Machine-learning estimates, not calculations

estimated HSE06 predicts that the tin-potassium pair (Sn(Si)–K(i)) in low quartz (SiO2) (remark: shallow levels aren't counted) has an E(-1/+1) - E_VBM of 4.98 eV.
estimated HSE06 gives the zirconium-nickel pair (Zr(In)–Ni(i)) in cubic In2O3 a complex binding energy (Fermi level at the host's own trapped hole's level, energy released on pairing) of -0.83 eV.
ML-HSE06 gives O on Zr's site next to Zr on O's site in ZrSiO4 in I41/amd a complex binding energy ((O(Zr)-Zr(O))^+1 from O(Zr)^-1 + Zr(O)^+2, energy released on pairing) of 6.6 eV.
estimated HSE06 predicts that the hafnium-tantalum pair (HfGa–TaGa) in CuAu-I ordered In0.5Ga0.5As (an ordered alloy) has a complex binding energy (E_F = E_v + E_g/2, energy released on pairing) of -0.28 eV.